1. Ta5HgB8 in R-3m: ML-r²SCAN resistivity at 300 K 20.6 μΩ cm
2. Sc2TlC in P1: ML-PBEsol + SOC resistivity at 300 K 55 μΩ cm
3. erbium mercury germanide (Er₂HgGe₂) in P4/mbm, tetragonal: ML-r²SCAN resistivity at 300 K 47 μΩ cm
4. scandium platinum telluride (Sc₄PtTe₂) in Cmcm, orthorhombic: ML-r²SCAN resistivity at 300 K 104 μΩ cm
5. ScGa in Pm-3m: ML-r²SCAN resistivity at 300 K 25.2 μΩ cm
6. Ni-In compound NiIn₅ in Pmma, orthorhombic: ML-PBEsol + SOC resistivity at 300 K 18.0 μΩ cm
7. silver tin telluride (AgSn₂Te₃) in P-6m2, hexagonal: ML-r²SCAN resistivity at 300 K 64 μΩ cm
8. Rh-Au-Sn compound Rh₂AuSn₂ in P4/mbm, tetragonal: ML-r²SCAN resistivity at 300 K 25.6 μΩ cm
9. titanium manganese germanide (Ti₆MnGe) in Pm-3, cubic: ML-r²SCAN resistivity at 300 K 115 μΩ cm
10. lithium zinc copper germanide (Li₈Zn₁₇Cu₂₀Ge₇) in P1, triclinic: ML-r²SCAN resistivity at 300 K 18.5 μΩ cm
11. calcium rhodium germanide (Ca₄RhGe) in C2/c, monoclinic: ML-r²SCAN resistivity at 300 K 64 μΩ cm
12. V₁₄FeOs₇Rh₅W₇ in Pmmm, orthorhombic: ML-r²SCAN resistivity at 300 K 32.1 μΩ cm
13. La2Sc6SnTe6 in C2/m: ML-r²SCAN resistivity at 300 K 48 μΩ cm
14. Hf-Co-Bi compound Hf₄CoBi₂ in I4/mcm, tetragonal: ML-r²SCAN resistivity at 300 K 111 μΩ cm
15. Tb3Ag3Zn in C2/m: ML-r²SCAN resistivity at 300 K 79 μΩ cm
16. Fe17Co3Si3Pd2 in Pnma: ML-r²SCAN resistivity at 300 K 21.9 μΩ cm
17. Ag-In compound Ag₆In in R-3, rhombohedral: ML-r²SCAN resistivity at 300 K 4.44 μΩ cm
18. niobium zirconium nitride (Nb₅ZrN₆) in Cmmm, orthorhombic: ML-r²SCAN resistivity at 300 K 33.6 μΩ cm
19. Pd5Se8 in P-1: ML-r²SCAN resistivity at 300 K 86 μΩ cm
20. V-W-Cr compound V₃W₃Cr₂ in Immm, orthorhombic: ML-GGA-PBEsol resistivity at 300 K 7.7 μΩ cm
21. Ba₁₃Ni₃₅Sn₂₁BiAu₃ in Cmcm, orthorhombic: ML-r²SCAN resistivity at 300 K 66 μΩ cm
22. Re₇Te₄IrPd₃ in Pmmm, orthorhombic: ML-GGA-PBEsol resistivity at 300 K 88 μΩ cm
23. gallium indium telluride (Ga₄InTe₃) in I4/mmm, tetragonal: ML-r²SCAN resistivity at 300 K 26.8 μΩ cm
24. La₃ZrRe₈As₂Se₆ in C2/m, monoclinic: ML-r²SCAN resistivity at 300 K 158 μΩ cm
25. lanthanum plutonium boride (La₄PuB₇) in P-6m2, hexagonal: ML-GGA-PBEsol resistivity at 300 K 106 μΩ cm
26. barium nickel germanide (Ba₂NiGe₂) in Cmmm, orthorhombic: ML-r²SCAN resistivity at 300 K 77 μΩ cm
27. Y2HfN3 in Immm: ML-r²SCAN resistivity at 300 K 15.7 μΩ cm
28. Ni-Mo-Pd-Au compound Ni₂MoPd₂Au₂ in Cmmm, orthorhombic: ML-r²SCAN resistivity at 300 K 18.2 μΩ cm
29. HoHf5Ag2Ge2C2 in P-6m2: ML-r²SCAN resistivity at 300 K 56 μΩ cm
30. WRe2N in P3m1: ML-r²SCAN resistivity at 300 K 20.4 μΩ cm
31. calcium yttrium sulfide (Ca₂Y₃S₆) in C2/m, monoclinic: ML-r²SCAN resistivity at 300 K 30.4 μΩ cm
32. palladium zinc arsenide (Pd₅ZnAs) in P4/mmm, tetragonal: ML-PBEsol + SOC resistivity at 300 K 12.9 μΩ cm